Estimates, from a fitted model

# ML-estimated refraction index; ML-estimated energy gap [electron volts]; ML-estimated Vickers hardness [gigapascals]; ML-estimated Young's modulus [gigapascals]; ML-estimated polycrystalline bulk modulus [GPa]
TlBaF3: 1.65 4.9 1.2 36.7 34.3
K2SnF6: 1.40 7.4 1.0 34.3 26.3
Cu1.92O0.9N0.1116H0.0684: 2.69 2.4 2.3 40.4 96
LiHSO4: 1.47 8.0 1.7 35.0 24.6
KFeOF2: 1.74 2.8 2.9 97 69
TlInO2 (thallium indium oxide): 2.47 2.4 3.0 88 86
Si0.75Ti0.25C: 3.01 2.1 23 312 196
Ba2SrSiS4: 2.25 3.1 2.8 62 44.7